Machine-learning estimates, not calculations

Within ML-estimated r²SCAN+rVV10, Be(0001) on NiGe(210) (MnP structure) (remark: this method has passed no lab check, and failed one on pairs that react) is found to have an ideal work of separation (W_sep) of 2.66 J/m2.